Machine-learning estimates, not calculations

[surrogate HSE06] 3C-SiC, O occupying one C site and the Sr_C substitutional defect on neighbouring sites (remark: shallow levels aren't counted): +2/+1 thermodynamic level below the CBM = 1.33 eV
[ML-predicted HSE06] α-Al2O3, Ba_Al-F_O pair (remark: shallow levels aren't counted): ε(+2/+1) measured down from the conduction band edge = 7.29 eV